Estimated by a model fitted to DFT

compound, symmetry, system, functional, remark, result
4H-SiC, -, Be on C's site next to Mg on Si's site, ML-HSE06, shallow levels aren't counted, ε(-1/-2) − E_V 1.74 eV
monoclinic HfO2, -, La_Hf-K_i pair, ML-predicted HSE06, shallow levels aren't counted, ε(+1/0) referenced to the valence band edge 0.59 eV
β-Ga2O3, C2/m, calcium atom occupying a gallium site next to the gallium vacancy, ML-estimated HSE06, shallow levels aren't counted, E(+1/0) − E_VBM 1.33 eV
α-Al2O3, -, W_int(+6), estimated r2SCAN, -, diffusion barrier 5.01 eV